Q: What does ML-r2SCAN give for the (31-1) surface of Ca2Hf3O8 (C2/m) (from the bulk band edges)?
A: The ionization energy is 6.92 eV.

Q: What does ML-r²SCAN+rVV10 give for the K$_2$LiAlAs$_2$(010) surface (#72) (from the bulk band edges)?
A: The ionization energy is 2.00 eV.

Task: estimate the ML-HSE06 result for the (10-1) surface of Nd2SiO5 (P21/c) (from the bulk band edges) (remark: 4f levels left out).
Answer: ionization energy 7.25 eV

Q: What does ML-r2SCAN give for the Sr$_3$CuRuO$_6$(010) surface (#15) (from the bulk band edges)?
A: The ionization energy is 2.48 eV.

Q: What does ML-r²SCAN+U give for the (321) surface of Ca3Gd6U6O28 (I222) (from the bulk band edges)?
A: The ionization energy is 4.49 eV.

Task: estimate the ML-HSE06 result for the Zn$_4$TiN$_4$(011) surface (#2) (from the bulk band edges).
Answer: ionization energy 5.15 eV

Task: estimate the ML-r²SCAN+U result for the ZnZrF$_6$(01$\bar{1}$2) surface (#148) (from the bulk band edges).
Answer: ionization energy 10.57 eV

Q: What does ML-HSE06 give for the Ba$_3$Zn$_2$O$_5$(100) surface (#42) (from the bulk band edges)?
A: The ionization energy is 4.10 eV.

Task: estimate the ML-r2SCAN result for the ScIn$_5$Al$_6$O$_{18}$(11$\bar{2}$) surface (#8) (from the bulk band edges).
Answer: ionization energy 7.18 eV

Q: What does ML-r²SCAN+U give for the Zn$_2$FeRh$_3$O$_8$(10$\bar{1}$4) surface (#166) (from the bulk band edges)?
A: The ionization energy is 5.31 eV.

Q: What does ML-r²SCAN+U give for the Na$_2$Mn(PO$_4$)F(10$\bar{1}$) surface (#14) (from the bulk band edges)?
A: The ionization energy is 4.83 eV.

Task: estimate the ML-r²SCAN+rVV10 result for the (100) surface of KErCl4 (P2/c) (from the bulk band edges) (remark: 4f levels left out).
Answer: ionization energy 6.89 eV

Q: What does ML-r2SCAN give for the LiB$_6$O(111) surface (#38) (from the bulk band edges)?
A: The ionization energy is 5.43 eV.

Task: estimate the ML-HSE06 result for the (151) surface of BaPdO2 (Cmcm) (from the bulk band edges).
Answer: ionization energy 4.23 eV

Task: estimate the ML-r²SCAN+rVV10 result for the TlAgIrF$_6$(30$\bar{2}$) surface (#5) (from the bulk band edges).
Answer: ionization energy 6.28 eV

Q: What does ML-HSE06 give for the (101) surface of Ho2Ge2O7 (P41212) (from the bulk band edges) (remark: 4f levels left out)?
A: The ionization energy is 8.43 eV.

Q: What does ML-HSE06 give for the AuP$_{10}$($\bar{1}$11) surface (#2) (from the bulk band edges)?
A: The ionization energy is 5.42 eV.

Q: What does ML-r²SCAN+U give for the PbGa$_4$O$_7$(010) surface (#31) (from the bulk band edges)?
A: The ionization energy is 7.49 eV.

Task: estimate the ML-r2SCAN result for the (010) surface of YO(OH) (#11) (from the bulk band edges).
Answer: ionization energy 5.31 eV

Task: estimate the ML-HSE06 result for the PtS$_2$(0001) surface (#164) (from the bulk band edges).
Answer: ionization energy 6.03 eV

Q: What does ML-r2SCAN give for the Li$_2$NbF$_6$(2$\bar{1}$$\bar{1}$1) surface (#162) (from the bulk band edges)?
A: The ionization energy is 4.83 eV.

Q: What does ML-HSE06 give for the Rb$_2$Co(SO$_4$)$_2$·6H$_2$O(010) surface (#14) (from the bulk band edges)?
A: The ionization energy is 6.54 eV.

Q: What does ML-HSE06 give for the Sr$_2$Ag$_2$NpS$_5$(010) surface (#12) (from the bulk band edges)?
A: The ionization energy is 5.00 eV.

Q: What does ML-r2SCAN give for the Cs$_2$Te$_4$O$_{11}$(001) surface (#2) (from the bulk band edges)?
A: The ionization energy is 5.83 eV.

Task: estimate the ML-HSE06 result for the MgTa$_3$AlNi$_2$WO$_{12}$(001) surface (#111) (from the bulk band edges).
Answer: ionization energy 4.20 eV

Q: What does ML-HSE06 give for the rutile CuF$_2$(110) surface (#136) (from the bulk band edges)?
A: The ionization energy is 9.14 eV.

Task: estimate the ML-r²SCAN+rVV10 result for the C$_{30}$H$_{38}$S$_{12}$(010) surface (#2) (from the bulk band edges).
Answer: ionization energy 4.17 eV

Task: estimate the ML-HSE06 result for the Mn$_2$TeCl$_2$(111) surface (#119) (from the bulk band edges).
Answer: ionization energy 6.45 eV

Task: estimate the ML-r²SCAN+rVV10 result for the AgHg$_2$GaS$_4$(001) surface (#121) (from the bulk band edges).
Answer: ionization energy 5.59 eV

Q: What does ML-r²SCAN+U give for the (0001) surface of MgPtF6 (R-3) (from the bulk band edges)?
A: The ionization energy is 10.12 eV.

Task: estimate the ML-r²SCAN+rVV10 result for the (010) surface of Ba2BiCl7 (P21/c) (from the bulk band edges).
Answer: ionization energy 7.24 eV

Task: estimate the ML-r2SCAN result for the AgTbSe$_2$(10$\bar{1}$4) surface (#166) (from the bulk band edges) (remark: 4f levels left out).
Answer: ionization energy 5.05 eV